Crystal; Space group; Method; Interband imaginary permittivity ε″ at 1.5 eV
MoSi₆₂As; R3m; ML-r2SCAN; 2.55